| crystal | symmetry | functional | electronic polarizability [Å³ per formula unit] |
|---|---|---|---|
| HfGe₂O₄ | P4₂/mbc | ML-DFT-r2SCAN | 13 |
| Y2Be2PtO7 | P-421m | ML-DFT-r2SCAN | 17 |
| Pd₃Mg₂O₈ | C2/m | ML-DFT-r2SCAN | 23 |
| NiCsFrF₄ | P2₁2₁2₁ | ML-DFT-HSE06 | 10 |
| AgTa₉Ra₃K₆O₂₉ | P3 | ML-DFT-r2SCAN | 72 |
| Mn₂Hg₂OF₆ | Fd-3m | ML-DFT-HSE06 | 16 |
| Ge6BiPS10 | P-4 | ML-r²SCAN and r²SCAN+rVV10 | 69 |
| UGaCuO₆ | P4₂nm | ML-PBEsol+U | 18 |
| MgZnSeSO8 | Cmcm | ML-DFT-r2SCAN | 12 |
| TiRb₂F₆ | P-3m1 | ML-DFT-r2SCAN | 10 |
| HgAg₂SiSe₂O₂ | Fmm2 | ML-DFT-HSE06 | 24 |
| La₂S₃O₁₂ | C2/c | ML-DFT-r2SCAN | 22 |
| BiTaZr₃Sr₂O₁₂ | C2/m | ML-DFT-r2SCAN | 35 |
| LiNa₂K₅Si₈ | P2₁2₁2₁ | ML-DFT-r2SCAN | 50 |
| SrSiB₂H₆C₅O₁₀ | P-1 | ML-DFT-HSE06 | 19 |
| LiHSO₃ | P2₁2₁2₁ | ML-DFT-r2SCAN | 5.0 |
| IrGe₂O₄ | P4₂/mbc | ML-DFT-r2SCAN | 14 |
| Cd₃V₄Mn₇MgP₆O₃₆ | P-1 | ML-r²SCAN+U and HSE06 | 51 |
| ZnAl₄O₇ | Pmn2₁ | ML-DFT-r2SCAN | 13 |
| CaTi₂P₄O₁₄ | C2/c | ML-DFT-HSE06 | 25 |
| SrTiSi3O9 | P-6c2 | ML-DFT-r2SCAN | 17 |
| CaCeAuSe3 | Cmcm | ML-DFT-HSE06 | 25 |
| Cd₁₀Mg₅Te₃S₈O₄ | P3m1 | ML-r²SCAN and r²SCAN+rVV10 | 62 |
| Ac4Mg21Ti3O33 | I-4m2 | ML-r²SCAN+U and HSE06 | 58 |